Estimates only: a machine-learned model predicted what each named method would give, and no value below is a calculation or measurement. Some random noise has been added.

The ML-estimated r2SCAN value of the segregation energy per atom (most stable interface position minus a position inside the semiconductor) for the B interstitial at the plane of contact between YIr and Si(001) (remark: an idealized interface) is about -3.6 eV.
The work of adhesion (energy per area to part the interface into relaxed surfaces, leaving the impurity where the energy is lower) that ML-estimated r2SCAN+rVV10 assigns to the Sn(100)/NbO(110) (niobium monoxide structure) junction incorporating 11.3 atoms of N per square nanometre (remark: this method has passed no lab check, and failed one on pairs that react) is 1.03 J/m².
In the case of the H_i defect trapped at an empty Al lattice site in AlAs, the neutral-pair binding energy from ML-estimated HSE06 is 3.39 eV.
Based on ML-estimated r2SCAN+rVV10, the relaxed work of separation (impurity left on the energetically preferred surface) for Ag(111) deposited over H at 0.15 monolayer coverage on Ta-ended TaN(0001) (ε-TaN structure) (remark: this method has passed no lab check, and failed one on pairs that react) is estimated at 3.14 J/m².
According to ML-estimated r2SCAN, the bulk-to-interface segregation energy for one Ru atom in an interstitial position in the interfacial region of TaPd3 (relaxed from COD 1523443)/Ge(111) (remark: an idealized interface) equals -2.7 eV.
With exchange and correlation described by ML-estimated HSE06, the incremental binding energy (separate cluster and interstitial minus the combined complex, all neutral) for a single Ru interstitial added to a vacant site bordered by one Zn in substitutional positions in Ge (Fd-3m) is 3.7 eV.
The short answer is that the ML-estimated HSE06 neutral-state binding energy for a pair of adjacent defects in In0.5Ga0.5As, with In and Ga in alternate (001) planes (the real alloy is mostly random) comprising substitutional Re on the In site and a single Sn atom replacing In is about 0.3 eV.
At the ML-estimated r2SCAN level, the interface segregation energy for Be on the Ge sublattice at the buried interface of Pb (fcc)-covered Ge(001) (remark: an idealized interface) is about -0.6 eV.
This section concerns one Na atom in place of a host Si atom as a nearest neighbour of P on the Si sublattice in SiGe, ordered as zinc blende (the real alloy is random), whose pairing energy (isolated neutral defects minus neutral pair, positive if bound) in ML-estimated HSE06 is 1.56 eV.
Next is a single C atom replacing N and one W atom in an interstitial position on neighbouring sites in cubic BN, where ML-estimated HSE06 puts the pair binding energy (neutral charge states, negative if unbound) at about 4.54 eV.
At the ML-estimated r2SCAN level, the separation energy per unit area (after relaxation, impurity kept on the side that minimizes the energy) for Sn(100)/Co2Si-type Ni2Si(210) with B impurities at 9.7e14 cm⁻² between film and substrate (remark: not checked against measurements) is 1.2 J/m2.
If ML-estimated HSE06 is used for a vacancy decorated with four Te on adjacent substitutional sites in silicon after capturing interstitial Co, the resulting capture energy (drop in energy on adding one neutral interstitial to the neutral cluster) is 1.1 eV.
